Formula & Symmetry & Method & Predicted band gap [eV] \\
\hline
monoclinic AgAsSe$_{3}$ & P2$_{1}$ & ML-HSE06 hybrid DFT & 1.45 \\
monoclinic HfCo$_{3}$O$_{8}$ & C2/m & ML-HSE06 hybrid DFT & 2.31 \\